Learned estimates of DFT results for real and hypothetical materials.

[ML-r2SCAN with HSE06 band edges] BaZn2(AsO4)2 (space group P21/c), N on O's site (remark: further charges may be stable): E(+1/0) - E_VBM = 1.14 eV
[ML-HSE] orthorhombic Ba1 N2 Si1 (space group Pnma), N self-interstitial (remark: further charges may be stable): E(+1/0) - E_VBM = 0.66 eV